compound; symmetry; theory; 33 component of the elastic stiffness tensor in Voigt notation [GPa]
tetragonal ZrCuIn₂; P4/mmm, No. 123; ML-r2SCAN; 161
LaSc2In3Fe2Co6; R-3m; ML-r2SCAN; 185
trigonal Sr₂Cu₃AgGa₄; P-3m1, No. 164; ML-r2SCAN; 89
monoclinic Ba₂Sc₇CuPd₄Au₂; C2/m, No. 12; ML-r2SCAN; 75
orthorhombic Y₃Co₂Ga₉; Immm, No. 71; ML-r2SCAN; 183
tetragonal PtRhInGa₄; P4/mmm, No. 123; ML-r2SCAN; 154
tetragonal Ba₂MnPt₇P₃; I-4m2, No. 119; ML-r2SCAN; 197
Ho2WMnSi2C; Cm; ML-r2SCAN; 219
hexagonal Ni₂AlB₃; P6₃/mmc, No. 194; ML-r2SCAN; 404
tetragonal Rh₂CrAl; P4/mmm, No. 123; ML-r2SCAN; 281
monoclinic C₁₂H₁₂CdCl₂As₂; C2/c, No. 15; ML-r2SCAN+rVV10; 19
rhombohedral Ba₂AuN; R-3m, No. 166; ML-r2SCAN+rVV10; 64
tetragonal La₅RhSb₄; P4/nmm, No. 129; ML-r2SCAN+rVV10; 122
tetragonal Zn₅Cu₁₂Si₃Au₁₄; P422, No. 89; ML-r2SCAN; 174
Sc5AgZn4; P4/mmm; ML-r2SCAN; 115
Y4Zn3Ge; R-3m; ML-r2SCAN; 139
tetragonal TiPtMnN; P4mm, No. 99; ML-r2SCAN; 343
rhombohedral Nb₁₂NiGa₃; R3c, No. 161; ML-r2SCAN; 293
C12H12N2S16Yb2; P-1; ML-r2SCAN+rVV10; 27
rhombohedral Ca₃HfO₆; R3m, No. 160; ML-r2SCAN; 163
orthorhombic SrYCo₂; Amm2, No. 38; ML-r2SCAN; 65
CsRb5Te3; Pnma; ML-r2SCAN; 17
monoclinic LiPr₂RuO₆; P2₁/c, No. 14; ML-r2SCAN; 206
tetragonal Fe₅Ga₄Ge; P4/mmm, No. 123; ML-r2SCAN; 194
Mn3Zn17Ga4Co2; P3m1; ML-r2SCAN; 172
orthorhombic BaLaBO₄; Imma, No. 74; ML-r2SCAN; 170
tetragonal Rh₂CrBi; I4/mmm, No. 139; ML-r2SCAN; 215
tetragonal Ta₅Cr₄Ru; P4/mmm, No. 123; ML-r2SCAN; 382
monoclinic Zn₂CrO₄; P2₁/c, No. 14; ML-r2SCAN+U; 186
hexagonal LiBaBi; P-62m, No. 189; ML-r2SCAN+rVV10 and r2SCAN; 51
monoclinic AuSeSO₅; C2/c, No. 15; ML-r2SCAN+rVV10; 61
tetragonal YTiCo₄Al₂; P4/mmm, No. 123; ML-r2SCAN; 239